Machine-learning estimates for possibly hypothetical materials

crystal	symmetry	system	functional	WF [eV]
MgLa3N (100)	Cmmm, No. 65	-	ML-r2SCAN+rVV10	2.7
Zr8ON2 (100)	C2/m, No. 12	-	ML-r²SCAN	3.4
Hf2RhHg	P4/nmm	(001) surface	ML-r²SCAN	4.3
Sn3CoSr (312)	I4mm, No. 107	-	ML-r²SCAN	3.7
GeFe2 (11-21)	P-3m1, No. 164	-	ML-r2SCAN+rVV10	4.6
Ta7Zr9N24 (0001)	R-3, No. 148	-	ML-r²SCAN	5.8
Ta8C5N5 (111)	P21/c, No. 14	-	ML-GGA-PBEsol	3.7
Pd4Ni3Fe2Ca3Sr (11-26)	P-6m2, No. 187	-	ML-r²SCAN	3.2
Pt2PdNiGa4 (100)	Pmm2, No. 25	-	ML-r²SCAN	4.7
MnMo2B2 (310)	P4/mbm, No. 127	-	ML-r²SCAN	4.4
ScCu3Zn2	P63/mmc	(0001) surface	ML-r²SCAN	4.1
HgLa3 (11-24)	P63/mmc, No. 194	-	ML-GGA-PBEsol	3.0
Al12Ru (100)	Im-3, No. 204	-	ML-RPBE	4.1
Rh3BSn (12-30)	P63/m, No. 176	-	ML-r²SCAN	4.7
BaLaZr3Os2SnS	P4/nmm	(001) surface	ML-r²SCAN	1.5
As3HgSe2 (130)	Immm, No. 71	-	ML-r²SCAN	4.7
BaAuAl	P1	(010) surface	ML-r²SCAN	2.6
Sc2MgZn2	P4/mbm	(210) surface	ML-r²SCAN	3.8
SnZrAu2 (112)	I4/mmm, No. 139	-	ML-r²SCAN	4.4
Fe2IrAl	F-43m	(211) surface	ML-r²SCAN	4.4
Nb2B5 (10-11)	P6/mmm, No. 191	-	ML-r²SCAN	4.5
CoNbPr (010)	Imma, No. 74	-	ML-r²SCAN	3.2
CaRuAsF	P4/nmm	(100) surface	ML-r²SCAN	3.5
Al3Rh4Hf (001)	P4/mmm, No. 123	-	ML-r²SCAN	3.7